Neural-network predictions (not calculations)

[ML-r2SCAN+rVV10] Fm-3m Cs2SnCl6(110) on Fm-3m Co2MnAl(111): shortest nearest-neighbour distance across the interface = 2.25 Å